| formula | symmetry | case | functional | remark | result |
|---|---|---|---|---|---|
| LaYZrMoO8 | I-4 | (102) surface | ML-RPBE | - | RPBE-calculated oxygen adsorption energy ΔE_O* 2.27 eV |
| CaHfO3/NaSbO3 on GdScO3(001) | - | - | an ML model of a dielectric-dependent hybrid+SOC | this method failed a lab check | valence band offset of the first layer with respect to the second layer 0.37 eV |
| Ga2Si2O7 | C2/c | - | ML-r2SCAN | - | formation energy -2.57 eV per atom |
| Y3LuGe4O14 | R-3m | - | ML-r2SCAN, with HSE06's ε∞ | - | static dielectric constant ε0 18.9 |
| SrAlGe | P-6m2 | strontium interstitial migration, path: the easiest | ML-r2SCAN on a learned potential's paths | - | migration barrier Em 0.62 eV |
| RbBa3Te3Br | P4/mmm | (113) surface plane | ML-r2SCAN+rVV10 | - | E_surf 0.38 J m⁻² |
| Mn2Ir5Sn | Pbam | (041) surface | ML-r2SCAN | - | E_surf 1.90 J m⁻² |
| amorphous Fe16Ge58S16Te10 | - | - | ML-r2SCAN+rVV10 | a learned potential made the glass | ΔEf 0.01 eV per atom |